Estimates, from a fitted model

# ML-estimated volume per atom [Å³]; ML-estimated Debye temperature θ_D [K]; ML-estimated enthalpy of formation from the elements [eV/at.]
Sc3PrB4S12 = 19.37 337 -1.36
TlSr2YBa2O7 = 17.01 325 -2.82
Sr2Nb15O32 = 12.24 533 -2.84
EuGa3Pt = 19.59 226 -0.78
Na4SC3O11 = 12.07 404 -1.85
VCu2BiS6 = 21.1 227 -0.52
EuBi2I0.95Br0.05O4 = 18.49 230 -1.93
Na2Cu2SO6 [C2/m] = 12.17 378 -1.55
BaLa3Ge3As12 = 24.7 251 -0.74
Nd4BBr6 = 30.2 172 -1.80
YFe3(BiO3)4 = 13.25 325 -1.78
Sr2PrTaO6 = 14.75 394 -3.42
InCl3O9 = 15.16 228 -0.34
Co21Te6Pt2 [Fm-3m] = 13.95 291 -0.08
Rb2Cd2SF12 = 15.79 215 -2.49
TcH4S4N = 15.82 232 -0.27
Ge3BiAu6Se4 = 21.8 145 -0.18
Tl2CdC2O6 = 14.87 230 -1.33
Zn2SeBr2O3 = 20.7 201 -1.24
TaPt5 [Cmmm] = 15.24 266 -0.48
Cs3K3S2F18 = 17.96 167 -2.58
BiSBr0.88Cl0.12 = 26.6 151 -0.59
IrC2 = 10.10 425 0.34
Sr3Al2P6H6Se18 = 23.2 190 -0.63